Approximate values: calculated results with some random noise added.

For substitutional nitrogen on the oxygen site adjacent to substitutional nitrogen on the oxygen site in baddeleyite (zirconium oxide), the Eb (isolated defects minus complex) for N_O (q = +2) + N_O (q = +2) ⇌ (N_O–N_O) (q = +4) expected from approximate PBE0 is about 3.21 eV.
For substitutional nitrogen on the oxygen site adjacent to substitutional germanium on the lanthanum site in A-lanthanum(III) oxide, the metastable trap depth Ec − Et (2+/+) expected from approximate HSE06 hybrid DFT is 2.81 eV.
Entry for AuAl₂ on a GaAs(001) substrate (remark: this method failed a lab check: a barrier's change between two contacts on one III–V crystal; this method failed a lab check: a barrier's change between two nitrides or other such compounds on Si or Ge): approximate r2SCAN with HSE06 band edges φBn = 0.83 eV.
For thallium substituted for germanium or silicon at the interface of Ge grown on Si(110) (1.59 x 10^14 cm^-2), the dopant energy on the Si lattice site in the second Si atomic layer from the interface, relative to the primary interface site expected from approximate r2SCAN meta-GGA is 0.21 eV.
If you need the trap level Et − Ev (0/-) for Be on Al's site next to Ca on Al's site in wurtzite AlN (P63mc), approximate PBE0 gives 1.28 eV.
For the band offset CBM(Ge) − CBM(Si₀.₂₅Ge₀.₇₅) of the interface of Ge on Si0.25Ge0.75(001) (remark: the alloy is an ordered stand-in), approximate r2SCAN meta-GGA yields about 0.11 eV.
If you need the metastable trap level Et − Ev (4+/3+) for substitutional nitrogen on the oxygen site in monoclinic hafnium dioxide (P2₁/c, no. 14), approximate HSE06 hybrid DFT gives about 1.66 eV.
